Surrogate-model predictions

| Compound | Theory | Remark | Ideal work of separation [J/m^2] |
|---|---|---|---|
| TiAl(101) on TiAl-ended Ti3AlC(111) (antiperovskite structure) | ML-predicted r2SCAN+rVV10 | this method has passed no lab check, and failed one on pairs that react | 3.98 |
| P63/mmc Hf(10-10) on Fm-3m Rh(111) | ML-predicted r2SCAN+rVV10 | - | 5.51 |
| Th3N4(0001) [R-3m] on top of LaCuO2(11-20) [R-3m] | ML-predicted r2SCAN+rVV10 | - | 1.05 |
| YPt3(110) [Pm-3m] on top of ZnAl2O4(110) [Fd-3m] | ML-predicted r2SCAN+rVV10 | this method failed a lab check: work of separation | 1.97 |
| F-43m AlSb(110) on F-43m CuCl(110) | ML-predicted r2SCAN+rVV10 | - | 0.53 |
| P-3m1 ZrS2(0001) on P-6c2 BaTiSi3O9(0001) | ML-predicted r2SCAN+rVV10 | - | 0.59 |
| P42/mnm IrO2(101) on P63/mmc Ti2InN(0001) | ML-predicted r2SCAN+rVV10 | - | 6.64 |
| Pnma TiSi(210) on I4/mcm Fe2B(101) | ML-predicted r2SCAN+rVV10 | - | 3.55 |